Machine-learning estimates, not calculations

{"formula": "YB4(001) grown on NaI(100)", "xc": "surrogate r2SCAN+rVV10", "remark": "this method failed a lab check: work of separation", "W_sep [J/m²]": 0.89}
{"formula": "CuTe(001) grown on Ti2GaC(0001)", "xc": "surrogate r2SCAN+rVV10", "W_sep [J/m²]": 2.48}
{"formula": "WSi2(001) grown on Pd3Sn(100)", "xc": "surrogate r2SCAN+rVV10", "W_sep [J/m²]": 4.32}
{"formula": "Y5Ge3(0001) grown on FePt(001)", "xc": "surrogate r2SCAN+rVV10", "W_sep [J/m²]": 3.66}
{"formula": "CsPbF3(110) grown on BaB2Se6(001)", "xc": "surrogate r2SCAN+rVV10", "W_sep [J/m²]": 0.3}
{"formula": "CsAgO(101) grown on Ba5Nb4O15(0001)", "xc": "surrogate r2SCAN+rVV10", "W_sep [J/m²]": 0.62}
{"formula": "P-3m1 Ta2C(0001) on I4/mmm BaO2(001)", "xc": "surrogate r2SCAN+rVV10", "remark": "this method failed a lab check: work of separation", "W_sep [J/m²]": 5.88}
{"formula": "Co(0001) on SrSnO3(001) (orthorhombic perovskite structure)", "xc": "surrogate r2SCAN+rVV10", "remark": "this method failed a lab check: a work of adhesion's change between two substrates", "W_sep [J/m²]": 2.16}
{"formula": "MnSb(10-11) grown on Ti(0001)", "xc": "surrogate r2SCAN+rVV10", "W_sep [J/m²]": 3.47}
{"formula": "Mg(0001) grown on TiSi2(010) (Fddd)", "xc": "surrogate r2SCAN+rVV10", "W_sep [J/m²]": 1.69}
{"formula": "Cu(111) grown on YNiBi(100)", "xc": "surrogate r2SCAN+rVV10", "remark": "this method failed a lab check: work of separation", "W_sep [J/m²]": 2.13}
{"formula": "Fm-3m PbTe(100) on Pnma YF3(010)", "xc": "surrogate r2SCAN+rVV10", "W_sep [J/m²]": 0.24}